# Properties predicted by machine learning for real and hypothetical materials (not calculations)

At the ML-r2SCAN+rVV10 level, the (100) face of monoclinic PbS₂ (space group C2) shows an ionization potential of 5.20 eV. According to ML-r2SCAN, orthorhombic Sc₂Ta₄₈Ti₁₄InSn₇ (space group Amm2) has a free-carrier plasma frequency of 2.32 eV. At the ML-PBEsol level, the (001) face of tetragonal SiGaSb (space group P4/nmm) shows a specific surface energy of 0.46 J/m². At the ML-HSE06 level, Mn on Ti's site in Bi2MnTiF6 (space group P21/c) (remark: further charges may be stable) shows an acceptor ionization energy (0/−) of 1.33 eV.